Estimates, from a fitted model

Table. ML-estimated optical refractive index.
NH3TeO3: 1.77
dibromine pentoxide: 1.91
O2H8SnCl6: 1.66
P4B2O13: 1.57
K2PdP2F2O4: 1.61
FeHfO3: 2.19
Ag0.15Na1.85CaSiO4: 1.60
nickel metasilicate: 1.80